Fe₄GeV (C2/m) by ML-r²SCAN → plasma frequency 3.68 eV
K(110)–MgGa₂O₄(001) interface by ML-r2SCAN+rVV10 (remark: this method failed a lab check) → work of separation 0.50 J/m²
crystalline Ta₃AlN₄/HfSiO₄ by ML-r²SCAN (remark: a learned potential made the glass) → unrelaxed work of separation 1.42 J/m²
amorphous Zr91Lu5Ta4 oxide by ML-r2SCAN+rVV10 (remark: a learned potential made the glass) → Young's modulus 138 GPa
GdO₁₂Y₇ (I2₁2₁2₁), substitutional magnesium impurity at the yttrium site by ML-DD-RSH-CAM (remark: further charges may be stable) → transition level above valence band (+1/0) 1.68 eV
Ca4Mg4SiGeTe4 (R3) by ML-HSE → predicted band gap 1.64 eV
Ge₂HN₃ (Cmc2₁), (110) surface plane by ML-r2SCAN+rVV10 → ionization energy 6.55 eV
Ba3Sn2P4 (P21/c), C on P's site by ML-r2SCAN+rVV10 with HSE06 band edges (remark: further charges may be stable) → transition level above valence band (0/-1) 0.49 eV
Y3SnB (Pm-3m) by ML-r²SCAN → bulk modulus 70 GPa
WSe₂(0001) covered by NaInSe₂(101̄4) by ML-r2SCAN+rVV10 (remark: this method failed a lab check) → work of separation 0.32 J/m²
Co₃O₈V₂ (P1̄) by ML-HSE → electronic permittivity 4.66
glassy Ga₄₁Ge₂₆Si₃₃ (at.%) by ML-r2SCAN+rVV10 (remark: a learned potential made the glass) → density 4.81 g/cm³
AgFSSr (P4/nmm) by an ML model of an optimally tuned hybrid with spin-orbit coupling → predicted band gap 2.90 eV
Fe10Bi8O27 (P1) by ML-r²SCAN → electron effective mass 8.1 electron masses
amorphous Si88Cu12 oxynitride with 5% N by ML-r2SCAN with HSE06's shift (remark: a learned potential made the glass; this method failed a lab check) → predicted Tauc gap 5.10 eV
BCsO₄Ti (F4̄3m), (100) surface plane by ML-r²SCAN → surface energy 0.52 J/m²